These calculated values have been blurred a little, so none is exact

1. monoclinic HfO2, Al on Hf's site next to Sn on Hf's site: approximate HSE06 neutral complex dissociation energy -0.18 eV
2. alpha-Al2O3 [R-3c], oxygen vacancy paired with the oxygen vacancy: approximate HSE06 neutral binding energy 0.66 eV